# A fitted model's guesses (not simulated directly)

Task: estimate the ML-DFT-r2SCAN result for a PaSb2(100) slab (space group P4/nmm, #129).
Answer: electron work function 4.26 eV

Task: estimate the ML-DFT-r2SCAN result for a Pt5Pd4Fe(151) slab (space group Cmmm, #65).
Answer: electron work function 5.25 eV